Estimates for ideal, clean interfaces

crystal; functional; remark; work of separation [J/m²]
I41/amd Sn(101) on F-43m TbNiSb(110); ML-r2SCAN+rVV10; this method failed a lab check: work of separation; 1.5
Sc(0001) in contact with HfSiO4(100); ML-r2SCAN+rVV10; this method failed a lab check: a work of adhesion's change between two substrates; 1.8